| formula | symmetry | theory | ionic dielectric constant |
|---|---|---|---|
| LaFeTeO6 | P-31c | ML-DFT-r2SCAN | 12 |
| Ga2SiS | I-42d | ML-r2SCAN and r2SCAN+rVV10 | 3.6 |
| hexagonal SrAl2O4 | P6_322 | ML-DFT-r2SCAN | 8 |
| Cu2SiO4 | P2_1/c | ML-DFT-r2SCAN | 3.6 |
| BaCuCoF6 | C2 | ML-r2SCAN+U and HSE06 | 5 |
| Cs2NaGaF6 | Fm-3m | ML-DFT-r2SCAN | 4.0 |
| YAgOS | P2_1 | ML-DFT-r2SCAN | 10 |
| Tb4MnOSe6 | P-1 | ML-r2SCAN and HSE06 | 15 |
| Be3SeS2 | Pm | ML-DFT-r2SCAN | 2.1 |
| Ag2InAlTe4 | I-4 | ML-r2SCAN and r2SCAN+rVV10 | 2.2 |
| BaGeSe3 | Pnma | ML-r2SCAN and r2SCAN+rVV10 | 6 |
| BaPb4O5 | C2/m | ML-DFT-r2SCAN | 15 |
| Na2GeSe3 | P2_1/c | ML-r2SCAN and r2SCAN+rVV10 | 3.9 |
| Y4Mn3Fe2Se2SO21 | Pbcm | ML-r2SCAN+U+rVV10 and HSE06 | 9 |
| TeC2S4O16 | P-1 | ML-r2SCAN and r2SCAN+rVV10 | 5 |
| La3AgGeSe7 | P6_3 | ML-r2SCAN and r2SCAN+rVV10 | 8 |